| Crystal | Space group | Theory | Phonon free energy at 1000 K [meV/atom] |
|---|---|---|---|
| Ba3Ag2Zn2Sb4 | P-3m1 | ML-r2SCAN+rVV10 | -532 |